| formula | symmetry | case | functional | remark | result |
|---|---|---|---|---|---|
| cubic AlAu2Hf | Fm-3m | (111) face | ML-r²SCAN | - | E_surf 1.18 J/m^2 |
| monoclinic Bi4AlGaCs4 | P21/m | - | ML-HSE06 | - | predicted bandgap 1.22 eV |
| orthorhombic CuY4KO8 | Cmmm | (010) face, from the bulk band edges | ML-r²SCAN | - | valence band maximum below the vacuum level 4.28 eV |
| orthorhombic AuU2 | Pnma | (100) face | ML-r²SCAN | - | E_surf 1.47 J/m^2 |
| film of Er5Si3 on AlN(000-1) | - | - | ML-r²SCAN | - | areal energy density of the interface 1.57 J/m^2 |
| trigonal MgSr3Sb2O9 | P-3m1 | - | ML-r²SCAN | - | predicted bandgap 2.05 eV |
| BiMgTaO6 | P-421m | - | ML-r²SCAN | - | K_0 164 GPa |
| rhombohedral GaAsSe | R-3m | - | ML-r²SCAN | - | K_0 21.0 GPa |
| amorphous Si63Al29Ti8 oxynitride with 32% N | - | - | ML-r²SCAN | a learned potential made the glass | formation energy per atom (ΔE_f) -2.31 eV per atom |
| TaO2(100)/La2Hf2O7(110) interface | - | - | ML-r2SCAN+rVV10 with HSE06 band edges | this method failed a lab check | n-type barrier height 1.90 eV |
| amorphous Ca0.53Si0.47O1.47 | - | - | ML-r2SCAN with HSE06's shift | a learned potential made the glass; this method failed a lab check | predicted E_g (Tauc) 6.14 eV |
| trigonal TiAg2F6 | P-31m | (0001) face, from the bulk band edges | ML-r²SCAN | - | valence band maximum below the vacuum level 6.73 eV |